All results below come from a machine-learned surrogate that estimates what the named method would give; none is a calculation or measurement. Some random noise has been added.

Going by ML-hybrid DFT (HSE06), the total complex binding energy (summed formation energies of the neutral constituents minus that of the neutral cluster) for the ZnMg2V cluster in diamond cubic Si (Fd-3m) should be 5.5 eV.
The ML-r2SCAN+rVV10 value of the work of separation (relaxed, with the impurity staying on whichever surface gives the lower energy) for Al-terminated V₂AlC(0001) coated with Co(0001), with 1.2e15 atoms/cm² of boron at the boundary (remark: this method has passed no lab check, and failed one on pairs that react) is 3.0 J m-2.
The ML-DFT (r2SCAN) functional places the dopant segregation energy for the Te_Si substitutional defect located at the Si(001)/Nb₃Rh boundary (remark: an idealized interface) at about -1.33 eV.
Turning to the Ta-Cr pair (Ta_W–Crᵢ) in 2H-tungsten disulfide (P6₃/mmc), the ML-hybrid DFT (HSE06) association energy (neutral defects, isolated defects minus complex) amounts to about 1.3 eV.
Here the interstitial binding energy (relative to the existing neutral cluster and a distant neutral interstitial, positive if bound) for the complex formed when the N_i defect joins a vacant site bordered by three As in substitutional positions in diamond-cubic Ge (Fd-3m) is given by ML-hybrid DFT (HSE06) as 1.2 eV.
The ML-DFT (r2SCAN) best-site segregation energy for aluminum on the Ge sublattice at the interface between Sb (arsenic type) and Ge(001) (remark: an idealized interface) is -0.5 eV.
For reference, the ML-DFT (r2SCAN) segregation energy (minimum dopant energy over interface sites minus its energy within the semiconductor) for a single oxygen interstitial at the junction of CoAl and Si(001) (remark: an idealized interface) is -0.36 eV.
Note on one sulfur atom in an interstitial position located at the Si(001)/Zr₀.₉Y₀.₁O₁.₉₅ boundary (remark: an idealized interface; a learned potential made the glass): solute segregation energy (energy with the dopant at its preferred interface site less that with it in the semiconductor) with ML-DFT (r2SCAN) is -2.3 eV.
The complex binding energy (neutral pair from neutral constituents, > 0 is attractive) for the complex formed by Br replacing O and La replacing Ga (Br_O–La_Ga) in beta-Ga2O3 (C2/m), according to ML-hybrid DFT (HSE06), is 0.1 eV.
